{"formula": "GaN–amorphous Al0.8Lu0.2O1.5 interface", "xc": "ML-r2SCAN with hybrid band edges", "remark": "a learned potential made the glass; this method failed a lab check", "conduction band offset (insulator minus the semiconductor) [eV]": 2.3}
{"formula": "tetragonal Y3B26C2", "sg": "I4_1/amd", "xc": "ML-r2SCAN, quasi-harmonic to first order", "r²SCAN orientation-averaged coefficient of linear thermal expansion at 300 K [ppm/°C]": 4}